Estimates, from a fitted model

# ML-estimated band gap [electron-volts]; ML-estimated thermal conductivity [W/(cm K)]; ML-estimated volume per atom [Å³]; ML-estimated nanoindentation hardness [GPa]
Na0.06Ag1.94CO3 2.8 0.0106 12.8 1.76
K6MnS0.8Se3.2 2.3 0.0122 32 0.71
K3Ir2Sb4O20 1.3 0.0309 14.7 5.2
Hf(CrO4)2 2.2 0.0370 14.1 5.3
Cu2 Sr1 Te2 1.6 0.0109 25 1.66
Pb(SiO3)2 3.4 0.061 12.5 8.1
Ce1 H7 Mg2 Pd1 1.4 0.0295 10.3 4.18
RbNdTe2PdSe 0.9 0.0090 31 1.79
Pr3Se2NO 2.1 0.0210 23 4.61
HfS0.82Te1.18 0.64 0.0281 27 1.64
Cs3Bi1.64Sb0.36Br9 2.5 0.00233 38 0.57
Cs2KBiBr6 2.7 0.00308 40 0.51
Y0.92Tb0.08Cl3O6 4.0 0.0196 16.7 2.08
Cs1 O2 Sc1 4.9 0.0236 18.7 4.82
In0.9Fe1.1O3 1.9 0.114 11.5 9.0
Pbam Tl4PbBr6 2.8 0.00268 33 0.307
EuMn1.96Zn0.04O5 1.5 0.0254 11.1 9.9
Sb2Ba0.5Pb0.5O6 3.2 0.0311 13.8 6.6
ErV0.97Ti0.03O4 3.7 0.069 13.1 6.9
V0.02Zn0.98AgAsS4 1.9 0.0091 22 2.30
AgBa4GaSe6 2.3 0.0065 30 2.36
Zn4.7MnSn0.3O7 2.6 0.0450 11.3 6.3
Si0.23Ge0.77 0.9 0.242 22 7.8
LaOCl0.94I0.06 5.5 0.0272 19.8 2.67
Ga0.99La0.01ScO3 5.0 0.080 11.0 11.9
Ag5 Ga1 S4 1.6 0.00337 20 1.07
EuMg2N2 1.5 0.087 14.2 9.0
Ba2ScP0.01Sb0.99O6 4.2 0.057 13.8 10.3
Y3Al0.8Sc0.2O6 6.0 0.0394 13.6 9.4
F11 Gd7 O5 7.2 0.0316 13.7 4.84
Zn2Si0.9Sn0.1S4 3.4 0.0241 21 3.68
CrAsS4 1.2 0.0376 21 2.56